ML-r²SCAN+rVV10 with HSE06 band edges predicts that In on the Cd site (InCd) in ordered Cd0.75Zn0.25Te (P-43m) (remark: further charges may be stable) has a trap level Et − Ev (+1/0) of 1.70 eV.
ML-r²SCAN with HSE06 band edges predicts that N on the O site (NO) in ZnAu2O4 (I41/a) (remark: further charges may be stable) has a trap level Et − Ev (+1/0) of 0.37 eV.
ML-DFT-HSE06 predicts that a vacancy on the Sr sublattice (VSr) in ordered Ba0.5Sr0.5O (Pnma) (remark: further charges may be stable) has a trap level Et − Ev (+1/0) of 0.30 eV.
ML-r²SCAN+rVV10 with HSE06 band edges predicts that Ti on the Sb site (TiSb) in Ba2GeSb4S10 (P42/mbc) (remark: further charges may be stable) has a trap level Et − Ev (+1/0) of 0.99 eV.
ML-DD-RSH-CAM predicts that S on N's site in Ba3Ca2Si2N6 (C2/c) (remark: further charges may be stable) has a trap level Et − Ev (+1/0) of 2.87 eV.
ML-DD-RSH-CAM gives an interstitial H atom (H_i) in ordered Hf0.5Ti0.5O2 (P2/c) (remark: further charges may be stable) a trap level Et − Ev (+1/0) of 4.32 eV.
ML-r²SCAN with HSE06 band edges predicts that a native N interstitial (N_i) in Mg2GaAsN4 (P4/mmm) (remark: further charges may be stable) has a trap level Et − Ev (+1/0) of 0.99 eV.
ML-r²SCAN with HSE06 band edges predicts that W on the Co site (WCo) in C9H6CoN8O2 (C2) (remark: further charges may be stable) has a trap level Et − Ev (+1/0) of 1.85 eV.
ML-DFT-HSE06 predicts that interstitial Al in AgAlS2 (Pna21) (remark: further charges may be stable) has a trap level Et − Ev (+1/0) of 2.74 eV.
ML-r²SCAN with HSE06 band edges gives a Se antisite on the Zn site (SeZn) in ZnSe (R3m) (remark: further charges may be stable) a trap level Et − Ev (+1/0) of 0.58 eV.
ML-DFT-HSE06 predicts that O on the S site (OS) in Hf3Cd2Pb12Se9S11 (P4332) (remark: further charges may be stable) has a trap level Et − Ev (+1/0) of 0.01 eV.
ML-r²SCAN with HSE06 band edges predicts that interstitial O in Ti6AlGa6BiO24 (C2) (remark: further charges may be stable) has a trap level Et − Ev (+1/0) of 1.05 eV.
ML-r²SCAN+rVV10 with HSE06 band edges gives I on Te's site in SiHgTe3P2S5 (C2/m) (remark: further charges may be stable) a trap level Et − Ev (+1/0) of 1.08 eV.
ML-DD-RSH-CAM gives Re on the Mo site (ReMo) in Lu4MoWO12 (Pc) (remark: further charges may be stable) a trap level Et − Ev (+1/0) of 2.61 eV.
ML-DD-RSH-CAM predicts that interstitial Pb in PbTa4O11 (P2/c) (remark: further charges may be stable) has a trap level Et − Ev (+1/0) of 4.08 eV.
ML-r²SCAN with HSE06 band edges predicts that a Zn antisite on the Te site (ZnTe) in ordered Mg0.2Zn0.8Te (P3m1) (remark: further charges may be stable) has a trap level Et − Ev (+1/0) of 0.91 eV.
ML-DD-RSH-CAM gives a vacancy on the O sublattice (VO) in Ba3In2O6 (I4/mmm) (remark: further charges may be stable) a trap level Et − Ev (+1/0) of 3.05 eV.
ML-DFT-HSE06 predicts that Tm on the Sr site (TmSr) in Sr3Sc2O6 (I4/mmm) (remark: further charges may be stable; 4f levels left out) has a trap level Et − Ev (+1/0) of 3.87 eV.
ML-DFT-HSE06 gives Cl on the S site (ClS) in Ge11S14 (Amm2) (remark: further charges may be stable) a trap level Et − Ev (+1/0) of 1.27 eV.
ML-DD-RSH-CAM gives an interstitial H atom (H_i) in In2SnSe (P-3) (remark: further charges may be stable) a trap level Et − Ev (+1/0) of 0.25 eV.
ML-DFT-HSE06 predicts that a Ta antisite on the Sc site (TaSc) in ScTaO4 (I41md) (remark: further charges may be stable) has a trap level Et − Ev (+1/0) of 4.14 eV.
ML-r²SCAN+rVV10 with HSE06 band edges gives Br on the S site (BrS) in HgCd2S3 (I-4m2) (remark: further charges may be stable) a trap level Et − Ev (+1/0) of 1.44 eV.
ML-DFT-HSE06 predicts that a native La interstitial (La_i) in La4Al2Ge5S14 (I4/m) (remark: further charges may be stable) has a trap level Et − Ev (+1/0) of 2.19 eV.
ML-DFT-HSE06 gives Cl on the S site (ClS) in Dy2OS2 (P21/c) (remark: further charges may be stable; 4f levels left out) a trap level Et − Ev (+1/0) of 3.50 eV.